# Machine-learning estimates for known or invented materials

We ran ML-r2SCAN+rVV10 on Si30.9Ba3La1.5B1.9O49N13.8 glass (remark: a learned potential made the glass) and found that its density ρ is 2.92 g/cm^3.